Surrogate-model predictions

{"compound": "monoclinic HfO2", "system": "Nb in place of one Hf atom paired with W on the Hf site", "method": "ML-HSE06", "remark": "shallow levels aren't counted", "+1/0 level, VBM-referenced [eV]": 3.75}
{"compound": "α-quartz SiO2", "system": "Cu_Si-Na_i pair", "method": "ML-predicted HSE06", "remark": "shallow levels aren't counted", "transition level above valence band (+1/0) [eV]": 0.65}
{"compound": "AlN", "system": "+2 state of the Mn interstitial, wurtzite", "method": "ML-r2SCAN", "kinetic barrier to long-range diffusion [eV]": 1.82}
{"compound": "Si-I", "system": "nickel atom at an interstitial site beside an Au_Si substitution", "method": "surrogate HSE06", "remark": "shallow levels aren't counted", "energy of the 0/-1 transition above the valence band top [eV]": 0.61}